Values estimated by a neural network for known or invented materials.

Calculations on amorphous (La2O3)0.57(Ta2O5)0.43 with ML-r²SCAN+rVV10 (remark: a learned potential made the glass) yield a Young's modulus of 85 GPa.
With ML-r²SCAN+rVV10, we obtain for amorphous Si96K4 oxide (remark: a learned potential made the glass) a Young's modulus of 64 GPa.
With ML-r²SCAN+rVV10, we obtain for amorphous (Sc2O3)0.5(B2O3)0.286(HfO2)0.214 (remark: a learned potential made the glass) a Young's modulus of 115 GPa.
With ML-r²SCAN+rVV10, we obtain for amorphous C75H19Co6 at 1.977 g/cm³ (remark: a learned potential made the glass) a Young's modulus of 176 GPa.
With ML-r²SCAN+rVV10, we obtain for amorphous Hf0.51Y0.49O1.088N0.444 (remark: a learned potential made the glass) a Young's modulus of 130 GPa.
Calculations on amorphous (ZnO)0.597(BaO)0.298(Al2O3)0.072(Y2O3)0.033 with ML-r²SCAN+rVV10 (remark: a learned potential made the glass) yield a Young's modulus of 65 GPa.
Calculations on amorphous Ge15Si27Sb10Se48 with ML-r²SCAN+rVV10 (remark: a learned potential made the glass) yield a Young's modulus of 26.3 GPa.
With ML-r²SCAN, we obtain for amorphous Zr44Ta8W6B42 (remark: a learned potential made the glass; the modulus is about 15% above a fully relaxed glass's) a Young's modulus of 169 GPa.
With ML-r²SCAN, we obtain for amorphous Co80B13Ga7 (remark: a learned potential made the glass; the modulus is about 15% above a fully relaxed glass's) a Young's modulus of 156 GPa.
With ML-r²SCAN, we obtain for amorphous C52P19Ta21Zr8 (remark: a learned potential made the glass; the modulus is about 15% above a fully relaxed glass's) a Young's modulus of 162 GPa.
With ML-r²SCAN+rVV10, we obtain for amorphous As21Te32Se47 (remark: a learned potential made the glass) a Young's modulus of 16.1 GPa.
Calculations on amorphous Ti83Si11Bi6 oxide with ML-r²SCAN+rVV10 (remark: a learned potential made the glass) yield a Young's modulus of 109 GPa.
With ML-r²SCAN+rVV10, we obtain for amorphous La0.9Ca0.1O0.58N0.58 (remark: a learned potential made the glass) a Young's modulus of 63 GPa.
Calculations on amorphous Fe69Si11P13H7 at 2.224 g/cm³ with ML-r²SCAN+rVV10 (remark: a learned potential made the glass) yield a Young's modulus of 167 GPa.
Calculations on amorphous ZrO1.53N0.313 with ML-r²SCAN+rVV10 (remark: a learned potential made the glass) yield a Young's modulus of 146 GPa.
With ML-r²SCAN+rVV10, we obtain for amorphous Zr67La18Sc15 oxide (remark: a learned potential made the glass) a Young's modulus of 125 GPa.